Every entry in this file is a machine-learned estimate of what the listed functional would return, not a calculated or measured result. Some random noise has been added.

The value we adopt for the surrogate r²SCAN interface segregation energy (lowest-energy interface site minus semiconductor bulk site) of a substitutional Sb atom at the boundary between Si(100) and a film of amorphous Ta₀.₇La₀.₃O₂.₂ (remark: an idealized interface; a learned potential made the glass) is -0.5 eV.
In this work, the dopant segregation energy (positive if the dopant prefers the semiconductor interior to every interface site) for the Hf interstitial sitting between the PdSn film and the Si(111) surface (remark: an idealized interface) at the surrogate r²SCAN level is about -3.5 eV.
The short answer is that the surrogate r²SCAN energy of segregation (dopant at the optimal interface site minus dopant in the semiconductor) for Zn at an interstitial site located at the Si(100)/ScGa₂ boundary (remark: an idealized interface) is -2.46 eV.
Note that the surrogate r²SCAN bulk-to-interface segregation energy for Pd at an interstitial site at the Sc₂Pt/Si(111) interface (remark: an idealized interface) is about -1.00 eV.
The surrogate r²SCAN segregation energy (minimum dopant energy over interface sites minus its energy within the semiconductor) for Ag at an interstitial site at the SrGe (relaxed from COD 2311053)/Si(110) interface (remark: an idealized interface) is -3.0 eV.
For Sb occupying one Si site at the PdGe (MnP type)/Si(100) interface (remark: an idealized interface), the segregation energy per atom (most stable interface position minus a position inside the semiconductor) at the surrogate r²SCAN level of theory is -0.92 eV.
The surrogate r²SCAN interfacial segregation energy (energy at the preferred interface site, taking the semiconductor interior as zero) for H at an interstitial site at the boundary between Ge(110) and a film of Sr₅Ge₃ (remark: an idealized interface) is about -1.47 eV.
Surrogate r²SCAN | the O interstitial at the interface of Si(111) with an overlayer of Re (hcp) (remark: an idealized interface) | segregation energy (best interface site versus semiconductor bulk, negative values favour pile-up) | -0.33 eV
Applied to the In-on-Si substitution at the interface between amorphous Ta₀.₉Nb₀.₁O₂.₅ and Si(100) (remark: an idealized interface; a learned potential made the glass), surrogate r²SCAN gives the minimum segregation energy (interface minus semiconductor interior, at the most favourable site) as -0.28 eV.
